## Ru(0001) deposited on B-terminated TaB2(0001)
ML-r2SCAN+rVV10 results
vertical distance across the interface: 1.89 Å

## Pd(001) on LiGaO2(010) (β-NaFeO2 structure)
ML-r2SCAN+rVV10 results
vertical distance across the interface: 1.87 Å

## Ir(001) deposited on BaF2(111)
ML-r2SCAN+rVV10 results
vertical distance across the interface: 2.20 Å

## Pb(001) deposited on ZnO(10−10)
ML-r2SCAN+rVV10 results
vertical distance across the interface: 2.38 Å